* Au4 S1 Ti7 [I-42d], (102) facet: ML-RPBE adsorption energy of OOH by RPBE 1.7 eV
* Al4 C12 Hf6 N8 Ti15 [Pmn21]: ML-DFT (r2SCAN) predicted band gap 0.0 eV